Calculated results with some random noise added

4H-SiC, C on Si's site next to interstitial O by approximate HSE06 (remark: C_Si–O_i can rearrange into a lower defect; at or just beyond a band edge in HSE06) → (0/-2) level measured from the valence band maximum 3.14 eV
α-Al2O3, F at a site normally held by O with a single O vacancy as its nearest neighbour by approximate HSE06 → binding energy of the neutral pair 1.7 eV
monoclinic HfO2, La replacing a Hf atom paired with a Si atom occupying a Hf site by approximate HSE06 (remark: the host may rearrange around La_Hf–Si_Hf(+2)) → transition level above valence band (+2/0) 0.14 eV
w-AlN, Li_Al substitution beside Li in place of one Al atom by approximate HSE06 (remark: the host may rearrange around Li_Al–Li_Al(0); Li_Al–Li_Al can rearrange into a lower defect) → binding energy (positive if they attract) (between neutral defects) 1.16 eV
LiTaO3, diffusing Na interstitials, q = +1, rhombohedral by approximate r2SCAN → energy barrier for diffusion (excluding formation) (in all three dimensions) 1.89 eV
wurtzite GaN [P63mc], carbon in place of one gallium atom next to germanium at a gallium site by approximate HSE06 (remark: at or just beyond a band edge in HSE06) → +1/0 level relative to the VBM 3.26 eV
beta-Si3N4 [P63/m], complex of substitutional C on the Si sublattice and a vacancy on the N site by approximate HSE06 (remark: C_Si–v_N can rearrange into a lower defect) → ε(+3/+1) above the valence band maximum 1.1 eV
bixbyite In2O3 [Ia-3], N_O-W_In complex by approximate HSE06 → +4/+2 level relative to the VBM 0.75 eV
zinc-blende GaAs [F-43m], nearest-neighbor pair of Si substituting for As and Cu at a Ga site by approximate HSE06 (remark: Cu_Ga–Si_As can rearrange into a lower defect) → energy gain upon Cu_Ga(0) + Si_As(-1) → Cu_Ga–Si_As(-1) 0.24 eV
c-Si, Au substitutional next to a vanadium interstitial defect by approximate HSE06 → binding energy (positive if they attract) (Au_Si(-1) + vanadium_i(0) → Au_Si–vanadium_i(-1)) 2.09 eV
monoclinic ZrO2, Ti on Zr's site next to Y on Zr's site by approximate HSE06 → binding energy (positive if they attract) (Ti_Zr(-1) + Y_Zr(-1) → Ti_Zr–Y_Zr(-2)) -0.27 eV
alpha-quartz GeO2, P on Ge's site next to a vacancy of Ge by approximate HSE06 (remark: P_Ge–v_Ge can rearrange into a lower defect; v_Ge can rearrange into a lower defect) → binding energy for P_Ge(+1) + v_Ge(-2) → P_Ge–v_Ge(-1) 2.58 eV
wurtzite ZnO, Ag on Zn's site next to Cl on O's site by approximate HSE06 → binding energy (Fermi level at the valence band's top) 0.15 eV
antiferrodistortive SrTiO3, Mg substituting for Ti adjacent to the Sr monovacancy by approximate HSE06 (remark: sensitive to the host's soft mode; the perfect host can distort, which the reference lacks; the host may rearrange around Mg_Ti–v_Sr(0); the host may rearrange around Mg_Ti(0); the host may rearrange around v_Sr(0)) → binding energy of the neutral pair 0.85 eV
β-Ga2O3 [C2/m], Li on the Ga sublattice adjacent to a single Sn atom replacing Ga by approximate HSE06 → location of ε(+1/0) above the valence band edge 1.09 eV
alpha-quartz SiO2, Ga_Si-Ga_Si pair by approximate HSE06 → transition level above valence band (-1/-2) 3.08 eV